# Predictions of a model fitted to DFT for known or invented materials

P2Zn in No. 96, germanium substituting for phosphorus | ML-DD-RSH-CAM (remark: further charges may be stable) | (0/-) CTL above the VBM 0.9 eV